Output of a DFT surrogate for materials that may not exist (not calculations)

SrTi3HgSe8 (space group P2_1/m) by ML-r2SCAN → band gap E_g neglecting spin-orbit coupling (r2SCAN) 0.31 eV
C16H14Ag2Cl2N4S2 (space group P2_1/c) by ML-r2SCAN → band gap E_g neglecting spin-orbit coupling (r2SCAN) 2.47 eV
Pb3SnSe4 (space group P4/mmm) by ML-r2SCAN → band gap E_g neglecting spin-orbit coupling (r2SCAN) 0.14 eV
CaAlSiO4F (space group C2/c) by ML-r2SCAN → band gap E_g neglecting spin-orbit coupling (r2SCAN) 6.23 eV
CaS2O7 (space group P-1) by ML-r2SCAN → band gap E_g neglecting spin-orbit coupling (r2SCAN) 6.43 eV
C3H6AlO7As (space group P-1) by ML-r2SCAN → band gap E_g neglecting spin-orbit coupling (r2SCAN) 5.22 eV
ScTa3N6 (space group P2_1/m) by ML-r2SCAN → band gap E_g neglecting spin-orbit coupling (r2SCAN) 0.71 eV
MgSn(AsO4)2 (space group C2/m) by ML-r2SCAN → band gap E_g neglecting spin-orbit coupling (r2SCAN) 2.66 eV
C8H7N3O3 (space group Cc) by ML-r2SCAN → band gap E_g neglecting spin-orbit coupling (r2SCAN) 2.03 eV
K2PtF6 (space group P-3m1) by ML-r2SCAN → band gap E_g neglecting spin-orbit coupling (r2SCAN) 3.12 eV
C14H10IO3Se (space group P-1) by ML-r2SCAN → band gap E_g neglecting spin-orbit coupling (r2SCAN) 2.42 eV
monazite-type SrSeO4 by ML-r2SCAN → band gap E_g neglecting spin-orbit coupling (r2SCAN) 4.75 eV
MgCdGe2P4 (space group I-4) by ML-r2SCAN → band gap E_g neglecting spin-orbit coupling (r2SCAN) 1.60 eV
Sr2RhAsO6 (space group P2_1/c) by ML-r2SCAN → band gap E_g neglecting spin-orbit coupling (r2SCAN) 0.68 eV
Ti2Pd2GaSb (space group I-42d) by ML-r2SCAN → band gap E_g neglecting spin-orbit coupling (r2SCAN) 0.59 eV
CaBiSe2Br (space group C2/m) by ML-r2SCAN → band gap E_g neglecting spin-orbit coupling (r2SCAN) 1.93 eV
CaScCF (space group Pnma) by ML-r2SCAN → band gap E_g neglecting spin-orbit coupling (r2SCAN) 1.17 eV
Ca2ZnSnF8 (space group P2/m) by ML-r2SCAN → band gap E_g neglecting spin-orbit coupling (r2SCAN) 3.77 eV
KPa6Br13 (space group P-1) by ML-r2SCAN → band gap E_g neglecting spin-orbit coupling (r2SCAN) 0.27 eV
KNaGa2Br8 (space group R-3) by ML-r2SCAN → band gap E_g neglecting spin-orbit coupling (r2SCAN) 4.15 eV
Sr12Al8Bi4Sb9N3 (space group P-1) by ML-r2SCAN → band gap E_g neglecting spin-orbit coupling (r2SCAN) 0.63 eV
C12H16I2O2 (space group P-1) by ML-r2SCAN → band gap E_g neglecting spin-orbit coupling (r2SCAN) 2.94 eV
IrSCl (space group C2/m) by ML-r2SCAN → band gap E_g neglecting spin-orbit coupling (r2SCAN) 1.30 eV
ThAgS3O3 (space group Iba2) by ML-r2SCAN → band gap E_g neglecting spin-orbit coupling (r2SCAN) 1.77 eV